Approximate values from a learned model for known or invented materials:

With an ML model of the study of adsorption in HSE06+D4 (starting from r²SCAN's structures), we obtain for the (10-10) face of trigonal PdInAs2 (P-3m1) a H* adsorption energy ΔE_ads (hybrid DFT, HSE06+D4) of -0.04 eV.

With ML-DFT (r2SCAN), we obtain for the (110) surface of Y4AlC3 (Cmc21) an O adsorption energy (r2SCAN) of -3.08 eV.